Task: estimate the ML-HSE06 with spin–orbit coupling result for the interface of In0.8125Al0.1875As0.4375P0.5625 with InAs, (110) orientation, at the in-plane lattice constant of GaAs (remark: this method failed a lab check).
Answer: electron barrier from the first layer into the second -0.49 eV